Estimated by a model fitted to DFT

{"compound": "Ti2GaN(0001) on a ZrSi(010) substrate", "method": "surrogate r²SCAN+rVV10", "work of separation (WoS) [J/m^2]": 4.56}
{"compound": "rhombohedral CuAlO2(01-12) on a SrHCl(001) substrate", "method": "surrogate r²SCAN+rVV10", "work of separation (WoS) [J/m^2]": 0.38}
{"compound": "R-3m Bi4Se3(0001) on R-3c Ga2O3(01-12)", "method": "surrogate r²SCAN+rVV10", "remark": "this method failed a lab check: work of separation", "work of separation (WoS) [J/m^2]": 0.51}
{"compound": "P-31c Ti6O(10-10) on P63/mcm Nb5N6(0001)", "method": "surrogate r²SCAN+rVV10", "work of separation (WoS) [J/m^2]": 5.24}
{"compound": "Rh(001)/ZrSi2(001) interface", "method": "surrogate r²SCAN+rVV10", "remark": "this method has passed no lab check, and failed one on pairs that react", "interfacial cleavage energy [J/m^2]": 4.83}
{"compound": "TiN(001)/TiSi-terminated Ti5Si3(10−11) interface", "method": "surrogate r²SCAN+rVV10", "remark": "this method has passed no lab check, and failed one on pairs that react", "interfacial cleavage energy [J/m^2]": 1.85}
{"compound": "Ag(100) on an Ac(111) substrate", "method": "surrogate r²SCAN+rVV10", "work of separation (WoS) [J/m^2]": 2.01}
{"compound": "Cd(0001) on GeO2(0001) (quartz structure)", "method": "surrogate r²SCAN+rVV10", "remark": "this method failed a lab check: a work of adhesion's change between two substrates", "interfacial cleavage energy [J/m^2]": 0.42}